All values below are estimates from a machine-learned model of what the named method would give, not calculations or measurements. Some random noise has been added.

With exchange and correlation described by ML-estimated HSE, the E_b for neutral defects (energy released on pairing) for a pair made of Mg at a substitutional site and Mo at an interstitial site in Ge is 1.93 eV.
If ML-estimated HSE is used for a defect pair of Be at the Ce position and Co at the Ce position in fluorite ceric oxide, the resulting binding energy Eb for neutral pair from neutral constituents (energy cost of separating the pair) is about 0.65 eV.
What does ML-estimated r2SCAN+rVV10 give for the work of adhesion (energy per area to part the interface into relaxed surfaces, leaving the impurity where the energy is lower) of the Au (001)/rutile-structured IrO$_2$ (110) junction incorporating 2.5 atoms/nm² of O (remark: this method has passed no lab check, and failed one on pairs that react)? 1.57 J/m^2.
Modelling Ag (111) in contact with Ca-terminated orthorhombic perovskite-structured CaSnO$_3$ (010) across an interface containing a sheet density of 7.5e14 F atoms per cm² (remark: not checked against measurements) with ML-estimated r²SCAN, one finds that the relaxed separation work is 1.0 J/m^2.
The ML-estimated r²SCAN data give the interface segregation energy (referenced to the dopant inside the semiconductor, negative if the best interface site attracts it) for an interface between MoSi$_2$ (MoSi2 type) and Ge (111) containing substitutional As (remark: an idealized interface) as -1.0 eV.
At the ML-estimated r²SCAN level, the work of separation (relaxed, with the impurity staying on whichever surface gives the lower energy) for fluorite-structured SrF$_2$ (111) covered first with Cl at 1.75 monolayer coverage and then with Sb (0001) (remark: not checked against measurements) is 0.0 J/m^2.
Result for a v_{Ge}-Br_{Ge} pair in α-Ge, ML-estimated HSE level, binding energy (neutral defects, > 0 is attractive): about 2.7 eV.
We consider the P-on-Si substitution at the plane of contact between BaGe and Si (111) (remark: an idealized interface), for which the ML-estimated r²SCAN interface segregation energy is about -1.5 eV.
For a system consisting of the sodium–molybdenum complex (Na_Al–Moᵢ) in rhombohedral perovskite lanthanum aluminate, the ML-estimated HSE pair binding energy (neutral pair from neutral constituents, energy cost of separating the pair) is 5.1 eV.
Applied to the Sc_i defect at the interface of Hf$_5$Ge$_3$ on SiGe (110) (remark: an idealized interface), ML-estimated r²SCAN gives the minimum segregation energy (interface minus semiconductor interior, at the most favourable site) as -2.6 eV.
Here the defect-pair binding energy (all species neutral, positive for attraction) for the nearest-neighbour pair of a single F atom replacing S and a single C adatom in monolayer MoS$_2$ is given by ML-estimated HSE as 2.5 eV.
In the ML-estimated HSE description of the nearest-neighbour configuration of substitutional Mg on the W site and C at a site normally held by S in monolayer WS$_2$, the neutral-state binding energy is 1.3 eV.
For an interface between HfGe and Si (110) containing one Cl atom in an interstitial position (remark: an idealized interface), the interfacial segregation energy (energy at the preferred interface site, taking the semiconductor interior as zero) expected from ML-estimated r²SCAN is -1.72 eV.
Q: What is the ML-estimated r2SCAN+rVV10 separation energy per unit area (after relaxation, impurity kept on the side that minimizes the energy) for a layer of Pt (111) on a substrate of Al$_2$O$_3$ (11$\bar{2}$0) (corundum type) with 4.2 atoms/nm² of Ti sandwiched between them (remark: this method failed a lab check: a work of adhesion's change between two substrates)? A: 2.22 J/m^2.
The entry for the complex formed when an extra Nb atom between lattice sites joins the dopant-decorated vacancy Zn2V in germanium (Ge) records the ML-estimated HSE incremental binding energy (separate cluster and interstitial minus the combined complex, all neutral) as 2.5 eV.
ML-estimated HSE association energy (> 0 is attractive) for neutral pair from neutral constituents for the V$_{O}$-Au$_{Ti}$ associate in antiferrodistortive strontium titanate: 4.45 eV.
System: one Cl atom in an interstitial position at the interface that SiGe (001) forms with Zn (hcp) (remark: an idealized interface); functional: ML-estimated r²SCAN; dopant segregation energy: -3.53 eV.
